Estimates for ideal, clean interfaces

With ML-r2SCAN+rVV10, we obtain for Pnma Ir2Si(100) on Pm-3m KMgH3(100) (remark: this method failed a lab check: work of separation) an ideal work of separation (W_sep) of 1.3 J m⁻². Calculations on P63/mmc Ti2GaC(10-10) on Cmcm BaZnOS(110) with ML-r2SCAN+rVV10 (remark: this method failed a lab check: work of separation) yield an ideal work of separation (W_sep) of 2.5 J m⁻². Calculations on Nb4AlC3 (0001) on a TiAl (110) substrate with ML-r2SCAN+rVV10 yield an ideal work of separation (W_sep) of 4.2 J m⁻². With ML-r2SCAN+rVV10, we obtain for NiSi (011) on a TmAu (110) substrate an ideal work of separation (W_sep) of 2.9 J m⁻².